# Approximate values from a learned model for possibly hypothetical materials (not first-principles results)

Task: estimate the ML-r2SCAN+rVV10 result for Tl2MgHfTe4 (space group I-42m, #121).
Answer: B/G 2.28

Q: What does ML-r2SCAN+rVV10 give for Tb5Dy5In2Te8 (space group P4/mbm, #127)?
A: The B/G is 1.85.

Q: What does ML-r2SCAN meta-GGA give for ErCu4Pd (space group F-43m, #216)?
A: The B/G is 2.80.

Task: estimate the ML-r2SCAN+rVV10 result for Ba3GeP4 (space group Pnma).
Answer: B/G 1.77

Q: What does ML-r2SCAN meta-GGA give for Mg5Fe2Co2Bi2O16 (space group R3)?
A: The B/G is 1.86.

Task: estimate the ML-r2SCAN meta-GGA result for Cs2SiO2F2 (space group Pnma, #62).
Answer: B/G 2.57

Task: estimate the ML-r2SCAN meta-GGA result for Tb3ZrAl2Ag4S12 (space group P-6m2, #187).
Answer: B/G 3.42

Q: What does ML-r2SCAN meta-GGA give for MgTi9In2 (space group P4/mmm, #123)?
A: The B/G is 1.81.

Task: estimate the ML-r2SCAN+rVV10 result for Mg4CuH23C28BrO6 (space group P-1, #2).
Answer: B/G 2.10

Task: estimate the ML-r2SCAN meta-GGA result for Pt2Au2Zn7 (space group C2/m, #12).
Answer: B/G 3.55

Q: What does ML-r2SCAN+U give for Ni2InHfO6 (space group P1)?
A: The B/G is 2.43.

Q: What does ML-r2SCAN+rVV10 give for Ba2ZnSnO5 (space group Cmc21, #36)?
A: The B/G is 2.12.